RbHoW2O8 in C2/c; ML-r2SCAN; conduction-band Fröhlich electron–phonon coupling constant 6
silver diphosphide in Pna21; ML-r2SCAN; conduction-band Fröhlich electron–phonon coupling constant 0.12
Cs2CaV4O12 in P4/mmm; ML-r2SCAN; conduction-band Fröhlich electron–phonon coupling constant 6
Na2(OH)I in Pnma; ML-r2SCAN; conduction-band Fröhlich electron–phonon coupling constant 2.4